Surrogate-model predictions

At the ML-r2SCAN+rVV10 level, MnPt(101) on ScPt3(100) shows a work of separation W_sep of 3.9 J m-2.
At the ML-r2SCAN+rVV10 level, TiRu(110) on RbH(100) (remark: this method failed a lab check: work of separation) shows a work of separation W_sep of 1.18 J m-2.
At the ML-r2SCAN+rVV10 level, P4/mmm NbIr(101) on R-3c CaCO3(10-14) (remark: this method failed a lab check: work of separation) shows a work of separation W_sep of 1.13 J m-2.
At the ML-r2SCAN+rVV10 level, SrMg(111) on TaN(10-10) (P-62m) shows a work of separation W_sep of 3.29 J m-2.
At the ML-r2SCAN+rVV10 level, Im-3m Li(110) on P42/mnm TiO2(100) (remark: this method failed a lab check: work of separation) shows a work of separation W_sep of 2.07 J m-2.
According to ML-r2SCAN+rVV10, Fm-3m PbTe(110) on P-4m2 InGaSb2(100) [zincblende (110)] has a work of separation W_sep of 0.81 J m-2.
At the ML-r2SCAN+rVV10 level, Pm-3m Ti3AlC(100) on R-3m PtCoO2(01-12) shows a work of separation W_sep of 3.69 J m-2.
At the ML-r2SCAN+rVV10 level, MgB2(10-10) on HfTe2(0001) shows a work of separation W_sep of 0.96 J m-2.
According to ML-r2SCAN+rVV10, InBr(110) on AgI(110) has a work of separation W_sep of 0.39 J m-2.
According to ML-r2SCAN+rVV10, NdMg2(111) on YGe3(001) has a work of separation W_sep of 2.16 J m-2.
According to ML-r2SCAN+rVV10, Fm-3m LaS(100) on Pm-3m Ti3AlC(100) has a work of separation W_sep of 2.06 J m-2.
At the ML-r2SCAN+rVV10 level, cubic ZrO2(111) on PtAs2(100) shows a work of separation W_sep of 0.55 J m-2.
At the ML-r2SCAN+rVV10 level, Sr(111)/C(110) (diamond type) (remark: this method failed its lab check) shows a work of separation W_sep of 2.59 J m-2.
At the ML-r2SCAN+rVV10 level, LuIr2(111) on ZrPtGe(001) shows a work of separation W_sep of 3.86 J m-2.
According to ML-r2SCAN+rVV10, Ga2AsP(100) [zincblende (110)] on AlAs(110) has a work of separation W_sep of 1.97 J m-2.
According to ML-r2SCAN+rVV10, Ag3PS4(010) on KO(110) has a work of separation W_sep of 0.69 J m-2.
According to ML-r2SCAN+rVV10, Fm-3m Pb(111) on Fm-3m Au(100) has a work of separation W_sep of 1.92 J m-2.
At the ML-r2SCAN+rVV10 level, CoAl(110) on Cs2O(0001) (remark: this method failed a lab check: work of separation) shows a work of separation W_sep of 0.47 J m-2.
According to ML-r2SCAN+rVV10, NiB(111) on Ir2P(100) has a work of separation W_sep of 5.32 J m-2.
According to ML-r2SCAN+rVV10, FeCo(110) on Sn2S3(001) (remark: this method failed a lab check: work of separation) has a work of separation W_sep of 1.7 J m-2.
According to ML-r2SCAN+rVV10, Pnma NiGe(101) on Pnma MoGe2(001) has a work of separation W_sep of 3.12 J m-2.
According to ML-r2SCAN+rVV10, LiPd(10-11) on BaPdS2(110) (remark: this method failed a lab check: work of separation) has a work of separation W_sep of 1.17 J m-2.
According to ML-r2SCAN+rVV10, Cmcm ZrSi(111) on I-42d MgGeP2(110) (remark: this method failed a lab check: work of separation) has a work of separation W_sep of 1.73 J m-2.
At the ML-r2SCAN+rVV10 level, P42/nmc Nb4O5(201) on P63/mmc Tl(10-10) shows a work of separation W_sep of 0.95 J m-2.